At the ML-r²SCAN with HSE06 band edges level, diamond(111) contacted by TaSi2 (remark: this method failed a lab check) shows an n-type SBH of 4.2 eV.
At the ML-HSE06 level, Co2Sn3S8 (#81) shows an estimated VBM–CBM gap of 2.2 eV.
According to ML-HSE06, Al-Ti-Mg-O-N glass (cation ratio Al:Ti:Mg = 63:21:16, N/(N+O) = 0.1) (remark: a learned potential made the glass) has an estimated band gap including tail states of 3.9 eV.
According to ML-r²SCAN+rVV10, Ba3BiAs (#65) has an estimated VBM–CBM gap of 0.1 eV.